Surrogate-model predictions

| crystal | theory | remark | ideal work of separation [J/m2] |
|---|---|---|---|
| bcc W(100)/La2SiO5(010) interface | estimated r²SCAN+rVV10 | this method failed a lab check: work of separation | 1.59 |
| TaGe2(0001)/hexagonal Co(0001) interface | estimated r²SCAN+rVV10 | - | 3.82 |
| Pm-3m TiRe(100) on Pbcn Mo2C(010) | estimated r²SCAN+rVV10 | - | 5.59 |
| Pm-3m YPt3(110) on F-43m InP(100) | estimated r²SCAN+rVV10 | this method failed a lab check: work of separation | 3.48 |
| TiGa3(001)/Mo3Si(100) interface | estimated r²SCAN+rVV10 | - | 3.9 |
| Tm2O2S(0001)/ilmenite-type CaSnO3(0001) interface | estimated r²SCAN+rVV10 | - | 0.72 |
| FeNi3(111)/rhombohedral Ga2O3(0001) interface | estimated r²SCAN+rVV10 | this method failed a lab check: work of separation | 1.66 |
| Nb4N5(001)/HgCdTe2(100) [zincblende (110)] interface | estimated r²SCAN+rVV10 | this method failed a lab check: work of separation | 0.67 |
| Sn(100)/BaZnOS(001) interface | estimated r²SCAN+rVV10 | this method failed a lab check: work of separation | 0.54 |
| Cu2HgSiTe4(001)/SnF4(001) interface | estimated r²SCAN+rVV10 | - | 0.22 |
| K2HgO2(001)/hexagonal GaN(10-10) interface | estimated r²SCAN+rVV10 | - | 0.44 |
| Al(110)/Ba3As2O8(01-12) interface | estimated r²SCAN+rVV10 | this method failed a lab check: work of separation | 0.92 |
| Co2Si(100)/CaMoO4(112) interface | estimated r²SCAN+rVV10 | this method failed a lab check: work of separation | 1.48 |
| P6/mmm VB2(10-12) on Pm-3m TaIr3(100) | estimated r²SCAN+rVV10 | - | 5.25 |
| LiCoO2(0001)/PbSe(111) interface | estimated r²SCAN+rVV10 | - | 0.84 |
| I4/mmm MoSi2(001) on C2/m Sc2Si2O7(010) | estimated r²SCAN+rVV10 | this method failed a lab check: work of separation | 1.68 |
| Ar(100)/MgO(100) interface | estimated r²SCAN+rVV10 | - | 0.16 |
| P63/mmc PdTe(0001) on Pm-3m LaPd3(100) | estimated r²SCAN+rVV10 | - | 2.54 |
| cubic PbTiO3(100)/ThOSe(001) interface | estimated r²SCAN+rVV10 | - | 0.8 |
| WC(10-10)/Pt2B(0001) interface | estimated r²SCAN+rVV10 | - | 3.91 |
| Fd-3m YPt2(100) on Fm-3m Rh(110) | estimated r²SCAN+rVV10 | - | 4.29 |
| hexagonal NbN(10-10)/Nb2C(201) interface | estimated r²SCAN+rVV10 | - | 3.93 |
| V6C5(0001)/Pa(101) interface | estimated r²SCAN+rVV10 | - | 4.75 |
| LaZn(110)/MgSc2S4(110) interface | estimated r²SCAN+rVV10 | this method failed a lab check: work of separation | 1.41 |